# Predictions of a model fitted to DFT for possibly hypothetical materials

ML-r²SCAN gives Mo5Mg in Cmmm an E_form of 0.12 eV atom⁻¹. ML-r2SCAN+U gives Tl3PuF7 in Cm an E_form of -2.83 eV atom⁻¹. ML-r²SCAN gives RuIr3Ga4 in Pnnm an E_form of -0.43 eV atom⁻¹. ML-r²SCAN gives BaCu3Pd2 in C2/m an E_form of -0.23 eV atom⁻¹.